Al2O3/crystalline Tc interface by ML-r2SCAN (remark: a learned potential made the glass; this method failed a lab check) → effective work function 4.51 eV
ZrO2/Sr3Hf interface, with 4.5 O/nm² at the interface by ML-r2SCAN (remark: a learned potential made the glass; this method failed a lab check) → effective work function 3.49 eV
HfO2/crystalline IrW interface by ML-r2SCAN (remark: a learned potential made the glass; this method failed a lab check) → effective work function 4.45 eV
crystalline Pt3W on amorphous ZrO2 with 2 O/nm² between them by ML-r2SCAN (remark: a learned potential made the glass; this method failed a lab check) → effective work function 4.85 eV
ZrO2/crystalline Cu interface by ML-r2SCAN (remark: a learned potential made the glass; this method failed a lab check) → effective work function 4.18 eV
Al2O3/largely disordered LaCd interface, with 2 O/nm² at the interface by ML-r2SCAN (remark: a learned potential made the glass; this method failed a lab check) → effective work function 3.28 eV
Ni3Ag on amorphous HfO2 by ML-r2SCAN (remark: a learned potential made the glass; this method failed a lab check) → effective work function 4.13 eV
ZrO2/MgSc interface by ML-r2SCAN (remark: a learned potential made the glass; this method failed a lab check) → effective work function 3.54 eV
VLa on amorphous SiO2 by ML-r2SCAN (remark: a learned potential made the glass; this method failed a lab check) → effective work function 3.03 eV
ZrO2/largely disordered Lu interface, with 2 O/nm² at the interface by ML-r2SCAN (remark: a learned potential made the glass; this method failed a lab check) → effective work function 3.48 eV
ZrO2/Ba3Ta interface by ML-r2SCAN (remark: a learned potential made the glass; this method failed a lab check) → effective work function 3.54 eV
HfO2/Cd3Au interface by ML-r2SCAN (remark: a learned potential made the glass; this method failed a lab check) → effective work function 3.94 eV
Al2O3/Ba3Ni interface, with 7 O/nm² at the interface by ML-r2SCAN (remark: a learned potential made the glass; this method failed a lab check) → effective work function 3.22 eV
ZrO2/crystalline RhW interface by ML-r2SCAN (remark: a learned potential made the glass; this method failed a lab check) → effective work function 4.23 eV
ZrO2/crystalline ZrLa interface by ML-r2SCAN (remark: a learned potential made the glass; this method failed a lab check) → effective work function 3.53 eV
ZrO2/Pt3La interface by ML-r2SCAN (remark: a learned potential made the glass; this method failed a lab check) → effective work function 4.20 eV
Al2O3/Sr3Ca interface by ML-r2SCAN (remark: a learned potential made the glass; this method failed a lab check) → effective work function 3.26 eV
ZrO2/Os3Hf interface by ML-r2SCAN (remark: a learned potential made the glass; this method failed a lab check) → effective work function 4.13 eV
ZrO2/AlCd interface by ML-r2SCAN (remark: a learned potential made the glass; this method failed a lab check) → effective work function 3.63 eV
ZrO2/crystalline ReC interface, with 2 O/nm² at the interface by ML-r2SCAN (remark: a learned potential made the glass; this method failed a lab check) → effective work function 4.69 eV
Ta3Si on amorphous Al2O3 by ML-r2SCAN (remark: a learned potential made the glass; this method failed a lab check) → effective work function 3.94 eV
Lu3Si on amorphous HfSiO4 by ML-r2SCAN (remark: a learned potential made the glass; this method failed a lab check) → effective work function 3.68 eV
ZrO2/YRu interface by ML-r2SCAN (remark: a learned potential made the glass; this method failed a lab check) → effective work function 3.57 eV
HfO2/Ti3Sn interface by ML-r2SCAN (remark: a learned potential made the glass; this method failed a lab check) → effective work function 3.61 eV
HfO2/crystalline Hf3YN4 interface by ML-r2SCAN (remark: a learned potential made the glass; this method failed a lab check) → effective work function 3.37 eV
Al2O3/crystalline HfSb interface by ML-r2SCAN (remark: a learned potential made the glass; this method failed a lab check) → effective work function 3.93 eV
ZrO2/largely disordered LuZr interface by ML-r2SCAN (remark: a learned potential made the glass; this method failed a lab check) → effective work function 3.53 eV
Al2O3/Tl3Ta interface by ML-r2SCAN (remark: a learned potential made the glass; this method failed a lab check) → effective work function 3.87 eV
HfO2/AuBa interface, with 2 O/nm² at the interface by ML-r2SCAN (remark: a learned potential made the glass; this method failed a lab check) → effective work function 3.49 eV
HfO2/Ca3Sr interface by ML-r2SCAN (remark: a learned potential made the glass; this method failed a lab check) → effective work function 3.21 eV
AlSi on amorphous SiO2 by ML-r2SCAN (remark: a learned potential made the glass; this method failed a lab check) → effective work function 3.93 eV